Estimated by a model fitted to DFT

1. cadmium(II) telluride, substitutional Ti on the Cd site next to substitutional Li on the Cd site: ML-predicted HSE06 binding energy (positive if they attract) (Fermi level at mid-gap) 0.56 eV
2. germanium, migration of the Mo interstitial, q = +2: surrogate r2SCAN migration barrier 0.99 eV
3. gallium monoarsenide, interstitial Li atom next to substitutional Ni on the Ga site: estimated HSE06 binding energy (positive if they attract) (between neutral defects) 1.55 eV
4. rutile SnO2 (P42/mnm), F on O's site next to Si on Sn's site: ML-estimated HSE06 binding energy (positive if they attract) (F_O(+1) + Si_Sn(+1) → F_O–Si_Sn(+2)) 0.06 eV
5. indium gallium zinc oxide (#10), interstitial F atom next to substitutional Ca on the Ga site, chemically ordered alloy: ML-predicted HSE06 (remark: shallow levels aren't counted) transition level above valence band (0/-1) 0.93 eV
6. θ-aluminum(III) oxide, migration of the Hf interstitial, q = +1: estimated HSE06 migration barrier 1.63 eV
7. gallium mononitride, substitutional K on the Ga site next to substitutional C on the Ga site: estimated HSE06 (remark: shallow levels aren't counted) transition level above valence band (+2/+1) 0.19 eV
8. bixbyite In2O3 (Ia-3), Zn on In's site next to a vacancy of In: surrogate HSE06 binding energy (positive if they attract) (Zn_In(-1) + v_In(+1) → Zn_In–v_In(0)) 1.27 eV
9. indium monophosphide, substitutional Li on the In site next to substitutional Al on the In site: estimated HSE06 binding energy (positive if they attract) (Al_In(0) + Li_In(-2) → Al_In–Li_In(-2)) -0.04 eV
10. gallium monophosphide, Ga vacancy next to substitutional B on the Ga site: ML-estimated HSE06 binding energy (positive if they attract) (Fermi level at the valence band's top) 0.14 eV
11. calcium difluoride (#225), interstitial N atom next to substitutional Ag on the Ca site: surrogate HSE06 (remark: shallow levels aren't counted) transition level above valence band (+1/0) 2.96 eV
12. alpha-quartz SiO2 (P3221), P on Si's site next to S on O's site: ML-predicted HSE06 binding energy (positive if they attract) (Fermi level at the conduction band's bottom) 1.2 eV
13. hafnium zirconate (#7), substitutional Ta on the Zr site next to substitutional Mg on the Hf site, chemically ordered alloy: ML-HSE06 binding energy (positive if they attract) (Mg_Hf(-2) + Ta_Zr(0) → Mg_Hf–Ta_Zr(-2)) 0.12 eV
14. monoclinic hafnium(IV) oxide, diffusion of the Te_{O}-V_{O} complex, q = +2: ML-HSE06 migration barrier 3.09 eV
15. h-boron nitride (#194), substitutional P on the N site next to substitutional Al on the B site: ML-estimated HSE06 binding energy (positive if they attract) (Al_B(0) + P_N(+1) → Al_B–P_N(+1)) 0.6 eV
16. zinc monoxide, diffusion of the Br_{O}-V_{O} complex, q = +3: estimated r2SCAN migration barrier 1.65 eV
17. β-gallium sesquioxide, substitutional Mo on the Ga site next to substitutional F on the O site: ML-estimated HSE06 (remark: shallow levels aren't counted) transition level above valence band (+3/+2) 1.62 eV
18. elemental silicon, interstitial Co atom next to substitutional As: ML-predicted HSE06 binding energy (positive if they attract) (Fermi level at mid-gap) -0.51 eV
19. molybdenite (moly disulfide) (#194), substitutional Zn on the Mo site next to substitutional Ti on the Mo site: surrogate HSE06 binding energy (positive if they attract) (Ti_Mo(-1) + Zn_Mo(-1) → Ti_Mo–Zn_Mo(-2)) 0.23 eV
20. monoclinic zirconium(IV) oxide, substitutional N on the O site next to substitutional In on the Zr site: ML-estimated HSE06 binding energy (positive if they attract) (In_Zr(+1) + N_O(+5) → In_Zr–N_O(+6)) 1.26 eV
21. titanium(III) nitride, diffusion of the As_{Ti}-V_{Ti} complex: ML-estimated r2SCAN migration barrier 3.39 eV
22. carbon (#227), native C interstitial next to substitutional Sc: ML-predicted HSE06 binding energy (positive if they attract) (Sc_C(0) + C_i(+1) → Sc_C–C_i(+1)) 4.45 eV
23. α-quartz germanium(IV) oxide, migration of the Mo interstitial, q = +3: surrogate HSE06 migration barrier 1.13 eV
24. tungstenite (tungsten(IV) sulfide) (#194), S vacancy next to substitutional Sb on the W site: ML-estimated HSE06 binding energy (positive if they attract) (between neutral defects) 0.4 eV